Surrogate-model predictions

β-Si3N4, Be_Si-Mg_Si pair
functional: surrogate HSE06
remark: shallow levels aren't counted
location of ε(0/-1) above the valence band edge: 0.86 eV

wurtzite GaN, Ti_Ga substitution beside C replacing a N atom
functional: ML-estimated HSE06
remark: shallow levels aren't counted
transition level above valence band (+1/0): 0.11 eV

c-Si, nearest-neighbour configuration of the Mo-on-Si substitution and the Pt-on-Si substitution
functional: surrogate HSE06
remark: shallow levels aren't counted
+1/0 ionization level above the VBM: 0.69 eV

bixbyite Sc2O3, Re on Sc's site next to a vacancy of O
functional: estimated HSE06
remark: shallow levels aren't counted
transition level above valence band (-1/-2): 5.13 eV

HfZrO4 in Pc, complex of Ta at a site normally held by Hf and Ta substituting for Hf at nearest-neighbour separation, an ordered alloy
functional: surrogate HSE06
remark: shallow levels aren't counted
+2/+1 level relative to the VBM: 4.49 eV

zincite (ZnO), vanadium interstitial paired with Na at the Zn position
functional: estimated DFT-HSE06
remark: shallow levels aren't counted
(1+/0) level relative to the valence band maximum: 2.39 eV

bixbyite In2O3, potassium on the indium site next to lithium in place of one indium atom
functional: ML-estimated HSE06
remark: shallow levels aren't counted
transition level above valence band (-3/-4): 2.55 eV

monoclinic ZrO2, B on Zr's site next to C on O's site
functional: ML-predicted HSE06
remark: shallow levels aren't counted
transition level above valence band (+3/+1): 3.18 eV

3C-SiC, first-neighbour pair formed by the Ni_i defect and a single B atom replacing Si
functional: ML-estimated HSE06
remark: shallow levels aren't counted
transition level above valence band (0/-1): 1.79 eV

beta-Ga2O3 in C2/m, Si on the Ga site next to Si on the O site
functional: ML-predicted HSE06
remark: shallow levels aren't counted
location of ε(+5/+3) above the valence band edge: 2.01 eV

hexagonal La2O3, complex of substitutional calcium on the lanthanum sublattice and scandium in place of one lanthanum atom
functional: estimated HSE06
remark: shallow levels aren't counted
position of the -1/-2 level above the VBM: 5.11 eV

rhombohedral perovskite LaAlO3, Sn_La substitution next to Y replacing a La atom
functional: ML-predicted HSE06
remark: shallow levels aren't counted
transition level above valence band (+1/-1): 3.85 eV

zinc-blende SiGe, 1NN complex of Ga substituting for Si with Pd on the Si sublattice, an ordered alloy
functional: surrogate HSE06
remark: shallow levels aren't counted
energy of the -1/-2 transition above the valence band top: 0.76 eV

α-quartz SiO2, S on O's site next to Zn on Si's site
functional: estimated HSE06
remark: shallow levels aren't counted
+1/0 ionization level above the VBM: 2.26 eV

diamond, interstitial Mn next to interstitial Ni
functional: surrogate HSE06
remark: shallow levels aren't counted
ε(+3/+2) − E_V: 0.19 eV

bulk hexagonal BN, nearest-neighbor pair of a Sc_B substitution and F substituting for N
functional: estimated HSE06
remark: shallow levels aren't counted
ε(-1/-2) above the valence band maximum: 5.05 eV

wurtzite AlN, single Be atom replacing Al adjacent to Sn substituting for Al
functional: ML-estimated HSE06
remark: shallow levels aren't counted
energy of the +1/0 transition above the valence band top: 0.46 eV

zircon-type HfSiO4, La_Hf substitution paired with a W_Hf substitution
functional: ML-predicted HSE06
remark: shallow levels aren't counted
transition level above valence band (+1/0): 3.23 eV

cubic Y2O3 in Ia-3, Fe occupying one Y site with Cl at an interstitial site as its nearest neighbour
functional: estimated HSE06
remark: shallow levels aren't counted
location of ε(0/-1) above the valence band edge: 2.88 eV

monoclinic HfO2, single Hf vacancy in the first coordination shell of N at a site normally held by O
functional: ML-estimated HSE06
remark: shallow levels aren't counted
-2/-3 thermodynamic level (from VBM): 3.12 eV

α-quartz GeO2 in P3121, Be on Ge's site next to C on O's site
functional: ML-HSE06
remark: shallow levels aren't counted
-1/-2 level relative to the VBM: 4.79 eV

α-Al2O3 in R-3c, Fe on Al's site next to Mo on Al's site
functional: ML-HSE06
remark: shallow levels aren't counted
ε(+1/0) referenced to the valence band edge: 3.56 eV

diamond-cubic germanium in Fd-3m, No. 227, substitutional Cl neighboring the vanadium interstitial
functional: surrogate HSE06
remark: shallow levels aren't counted
(0/+) donor level above the valence band: 0.35 eV

bulk 2H-WSe2, Mn occupying one W site paired with Sn on the W sublattice at nearest-neighbour distance
functional: surrogate HSE06
remark: shallow levels aren't counted
thermodynamic -1/-2 level above the valence band: 1.36 eV

α-BeO, vacancy on the Be sublattice in the first coordination shell of Si substituting for Be
functional: estimated HSE06
remark: shallow levels aren't counted
-2/-4 thermodynamic level (from VBM): 9.25 eV

molybdenite (MoS2) in P63/mmc, K on Mo's site next to P on S's site
functional: ML-estimated HSE06
remark: shallow levels aren't counted
ε(0/-1) above the valence band maximum: 0.52 eV

crystalline InGaZnO4, with Ga and Zn ordered in rows, first-neighbour pair formed by Ge on the In sublattice and an interstitial F atom
functional: ML-HSE06
remark: shallow levels aren't counted
thermodynamic charge transition level (+1/0) from the valence band: 0.62 eV

zinc-blende ZnS, complex of an I atom occupying a S site and substitutional Re on the Zn sublattice
functional: surrogate HSE06
remark: shallow levels aren't counted
position of the +1/0 level above the VBM: 2.4 eV

rutile SnO2 in P42/mnm, complex of Zn on the Sn site and a Na atom at an interstitial site
functional: estimated HSE06
remark: shallow levels aren't counted
transition level above valence band (+1/0): 0.53 eV

zinc-blende AlAs, complex of Ag at a site normally held by Al and the Cd-on-Al substitution at nearest-neighbour separation
functional: surrogate HSE06
remark: shallow levels aren't counted
location of ε(0/-1) above the valence band edge: 0.38 eV

rutile TiO2, Sc on Ti's site next to a vacancy of O
functional: ML-predicted HSE06
remark: shallow levels aren't counted
+1/0 charge-state transition energy above the VBM: 3.08 eV

GaSb-I, Sc_Ga-V_Sb pair
functional: surrogate HSE06
remark: shallow levels aren't counted
+1/-1 level, VBM-referenced: 0.32 eV